Neural-network predictions.

| compound | space group | theory | hole density of states mass [m_e] |
|---|---|---|---|
| Rb₂CdNiF₆ | Fm-3m | ML-r2SCAN+U | 8 |
| Ba₂Mg₁₂Ge₇ | P-3 | ML-DFT-r2SCAN | 0.7 |
| Ba₂Th₂ZrAg₂PdSe₉ | P2₁/m | ML-r2SCAN+rVV10 | 1.0 |
| PuH₂CP₂Se₆ | P1 | ML-DFT-r2SCAN | 3.1 |
| P₁₄H₂₀O₄S | P2₁ | ML-r2SCAN+rVV10 | 6 |
| Be(SCN)₂ | C2 | ML-r2SCAN+rVV10 | 2.6 |
| SrZnO2 | Pna21 | ML-DFT-r2SCAN | 6 |
| Na₆GePtSeO₁₀ | Pnnm | ML-DFT-r2SCAN | 10 |
| Ca₄Al₃CrSiBO₁₄ | P1 | ML-r2SCAN+U | 10 |
| GaGeF₅ | Immm | ML-DFT-r2SCAN | 3.8 |
| CrZrV₂O₁₀ | P-4m2 | ML-r2SCAN+rVV10 | 4 |
| TlH₂NO₃Cr | Cm | ML-DFT-r2SCAN | 5 |
| CaSrVF₆ | P-31c | ML-r2SCAN+U | 41 |
| PS2ClO8 | C2/m | ML-DFT-r2SCAN | 9 |
| Tl₂Ag₂TiS₄ | Pc | ML-r2SCAN+rVV10 | 2.4 |
| CsCu₂IBrCl | P2₁/m | ML-r2SCAN+rVV10 | 5 |
| ZrCoP₂S₇ | Fdd2 | ML-r2SCAN+rVV10 | 7 |
| CaSn2O3 | Pnma | ML-r2SCAN+rVV10 | 1.9 |
| NpAsO₆ | C2/m | ML-DFT-r2SCAN | 11 |
| K₂Ca₃Ge₃O₁₀ | C2/c | ML-DFT-r2SCAN | 9 |
| Cs₂LiW₂NSe₆ | P-42₁m | ML-r2SCAN+rVV10 | 3.7 |
| Cu₃ZnMn₄O₁₂ | Im-3 | ML-r2SCAN+U | 3.2 |
| SrZnH₄ | Cmcm | ML-DFT-r2SCAN | 1.3 |
| Nd₇GdS₁₄O₂ | R-3m | ML-DFT-r2SCAN | 1.4 |